Surrogate-model predictions

Formula, Functional, Remark, W_sep [J m-2]
I4/mcm CuAl2(110) on R-3 ZnPdF6(0001), surrogate r2SCAN+rVV10, this method failed a lab check: work of separation, 7.18
I-4 Ti3Ge(101) on Fm-3m Co(110), surrogate r2SCAN+rVV10, -, 4.43
CrSi2-type NbGe2(10-10) on GaSe(0001) (P63/mmc), surrogate r2SCAN+rVV10, this method failed a lab check: work of separation, 0.7
tetragonal CdGeAs2(110) on tetragonal PrOI(001), surrogate r2SCAN+rVV10, -, 0.2
pyrite-type PdSb2(111) on rhombohedral KPrTe2(0001), surrogate r2SCAN+rVV10, this method failed a lab check: work of separation, 0.54
hexagonal Ru(0001) on tetragonal HgI2(001), surrogate r2SCAN+rVV10, this method failed a lab check: work of separation, 1.43
orthorhombic VB(010) on cubic ScPd3(111), surrogate r2SCAN+rVV10, -, 3.76
cementite-type Cr3C(010) on orthorhombic RbO(011), surrogate r2SCAN+rVV10, this method failed a lab check: work of separation, 0.64
cubic TiIr3(100) on tetragonal HgCdTe2(100) [zincblende (110)], surrogate r2SCAN+rVV10, this method failed a lab check: work of separation, 2.58
cubic BaMoO3(111) on tetragonal CuInS2(103), surrogate r2SCAN+rVV10, this method failed a lab check: work of separation, 2.44
R3m InSe(0001) on P-31m InSiTe3(0001), surrogate r2SCAN+rVV10, -, 0.29
Pmmn TaNi3(010) on Im-3m Ta(110), surrogate r2SCAN+rVV10, -, 5.38
L12-ordered CuAu3(100) on tetragonal K2MgH4(001), surrogate r2SCAN+rVV10, this method failed a lab check: work of separation, 1.04
Ni(111)/LiF(110) interface, surrogate r2SCAN+rVV10, this method failed a lab check: a work of adhesion's change between two substrates, 0.65
orthorhombic ScGe(001) on monoclinic LaNbO4(010), surrogate r2SCAN+rVV10, this method failed a lab check: work of separation, 1.25
cubic SrMg(111) on orthorhombic Sr3GeO(010), surrogate r2SCAN+rVV10, this method failed a lab check: work of separation, 1.07
B1 LiH(100) on tetragonal GeO2(100), surrogate r2SCAN+rVV10, -, 0.84
tetragonal Si3Ge(112) [diamond structure (110)] on tetragonal CuBSe2(101), surrogate r2SCAN+rVV10, -, 1.43
cubic Ta3Al2C(100) on tetragonal LiOH(001), surrogate r2SCAN+rVV10, this method failed a lab check: work of separation, 0.86
Pnma NiSi(001) on P63mc AlN(11-20), surrogate r2SCAN+rVV10, this method failed a lab check: work of separation, 2.47
tetragonal Sn(110) on rhombohedral Y6WO12(10-11), surrogate r2SCAN+rVV10, this method failed a lab check: work of separation, 1.14
P-6m2 NbN(10-10) on Cmcm Pd3S(001), surrogate r2SCAN+rVV10, -, 1.86
W(110) on Re-ended ReB2(0001) (rhenium diboride structure), surrogate r2SCAN+rVV10, "this method has passed no lab check, and failed one on pairs that react", 6.91
hexagonal Zn(0001) on cubic NiMnSb(110), surrogate r2SCAN+rVV10, -, 1.7